Properties predicted by machine learning:

Calculations on O_{P} in Al4Ga4P7Sb (P-42m) with ML-r²SCAN with HSE06 band edges (remark: further charges may be stable) yield a (0/-1) acceptor level above the valence band of 0.96 eV.

With ML-HSE06, we obtain for O vacancy in Zn2O(CN2) (P4/nmm) (remark: further charges may be stable) a (0/-1) acceptor level above the valence band of 3.14 eV.